Machine-learning estimates, not calculations

At the ML-predicted r²SCAN+rVV10 level, the hexagonal Hf₅Si₃ (0001)/hexagonal tungsten mononitride (10-12) interface shows a work of separation W_sep of 4.27 J m-2. At the ML-predicted r²SCAN+rVV10 level, calcium (001) in contact with potassium magnesium fluoride (110) (remark: this method failed a lab check: a work of adhesion's change between two substrates) shows a work of separation W_sep of 0.62 J m-2. According to ML-predicted r²SCAN+rVV10, the orthorhombic dinickel silicide (001)/hafnium oxide (210) [Pca2₁] interface (remark: this method failed a lab check: work of separation) has a work of separation W_sep of 1.75 J m-2. According to ML-predicted r²SCAN+rVV10, the cubic magnesium scandium sulfide (110)/cubic calcium fluoride (110) interface has a work of separation W_sep of 0.46 J m-2. According to ML-predicted r²SCAN+rVV10, the cubic yttrium antimonide (100)/hexagonal SrCuAs (0001) interface (remark: this method failed a lab check: work of separation) has a work of separation W_sep of 0.61 J m-2. At the ML-predicted r²SCAN+rVV10 level, Pnma Ru2Si(010) on P213 FeSi(110) (remark: this method failed a lab check: work of separation) shows a work of separation W_sep of 4.38 J m-2. According to ML-predicted r²SCAN+rVV10, the cubic scandium dodecaboride (110)/monoclinic tantalum diantimonide (001) interface has a work of separation W_sep of 3.6 J m-2. According to ML-predicted r²SCAN+rVV10, the cubic PtIn₂ (110)/cubic TbHg (110) interface has a work of separation W_sep of 2.07 J m-2. At the ML-predicted r²SCAN+rVV10 level, the cubic ruthenium aluminide (100)/hexagonal lithium peroxide (11-20) interface (remark: this method failed a lab check: work of separation) shows a work of separation W_sep of 4.18 J m-2. According to ML-predicted r²SCAN+rVV10, the hexagonal Zr₅Al₃C (0001)/rhombohedral Sb₂Te₂Se (0001) interface (remark: this method failed a lab check: work of separation) has a work of separation W_sep of 2.08 J m-2. At the ML-predicted r²SCAN+rVV10 level, the trigonal tantalum hemicarbide (10-10)/cubic lead sulfide (110) interface (remark: this method failed a lab check: work of separation) shows a work of separation W_sep of 2.55 J m-2. According to ML-predicted r²SCAN+rVV10, Cu3Au(111) on ThO2(111) (fluorite structure) (remark: this method failed a lab check: a work of adhesion's change between two substrates) has a work of separation W_sep of 0.87 J m-2. According to ML-predicted r²SCAN+rVV10, Fm-3m HoTe(100) on R-3m TlBiS2(0001) (remark: this method failed a lab check: work of separation) has a work of separation W_sep of 0.46 J m-2. At the ML-predicted r²SCAN+rVV10 level, R-3m Ti5Al2C3(0001) on Pnma YAlO3(110) (remark: this method failed a lab check: work of separation) shows a work of separation W_sep of 2.46 J m-2. According to ML-predicted r²SCAN+rVV10, P41212 Ti5Si4(001) on I4/m Nb5Se4(100) has a work of separation W_sep of 1.8 J m-2. According to ML-predicted r²SCAN+rVV10, the tetragonal silver aluminum selenide (101)/cubic calcium selenide (100) interface has a work of separation W_sep of 0.46 J m-2. According to ML-predicted r²SCAN+rVV10, Pt₃Sn (111) in contact with lithium oxide (110) (remark: this method failed a lab check: a work of adhesion's change between two substrates) has a work of separation W_sep of 1.17 J m-2. At the ML-predicted r²SCAN+rVV10 level, Pmc21 AlGaN2(100) [wurtzite (11-20)] on P3121 AlPO4(10-10) shows a work of separation W_sep of 1.48 J m-2. According to ML-predicted r²SCAN+rVV10, the monoclinic Ba₂ZnO₃ (001)/cubic chromium nitride (100) interface has a work of separation W_sep of 1.54 J m-2. According to ML-predicted r²SCAN+rVV10, the hexagonal AuSn (10-11)/cubic strontium sulfide (100) interface (remark: this method failed a lab check: work of separation) has a work of separation W_sep of 0.78 J m-2. According to ML-predicted r²SCAN+rVV10, the orthorhombic Ti₂Se (010)/monoclinic Pt₆Si₅ (001) interface has a work of separation W_sep of 3.33 J m-2. According to ML-predicted r²SCAN+rVV10, the monoclinic tantalum ditelluride (20-1)/orthorhombic dicalcium silicide (001) interface (remark: this method failed a lab check: work of separation) has a work of separation W_sep of 1.02 J m-2. At the ML-predicted r²SCAN+rVV10 level, Pm-3m Ca3SnO(110) on I-42d CuGaTe2(110) shows a work of separation W_sep of 1.21 J m-2. According to ML-predicted r²SCAN+rVV10, the cubic niobium (110)/tetragonal copper gallium diselenide (110) interface (remark: this method failed a lab check: work of separation) has a work of separation W_sep of 2.52 J m-2.